Estimates, from a fitted model

# ML-estimated characteristic Debye temperature [K]; ML-estimated formation enthalpy [eV/atom]; ML-estimated thermal conductivity [W/(cm K)]
GePtO = 360, -1.05, 0.086
Cu4C (copper carbide) (R-3m) = 340, 0.29, 0.298
CaGa4 intermetallic = 270, -0.36, 0.254
Bi7Sb3O18 (P1) = 290, -1.40, 0.0146
ErSi2Mo2C = 410, -0.53, 0.140
Ca2Zn2Si7 = 460, -0.24, 0.185
K2CdI4 (potassium cadmium iodide) = 110, -1.29, 0.00491
Rb3SH5 = 190, -0.52, 0.0139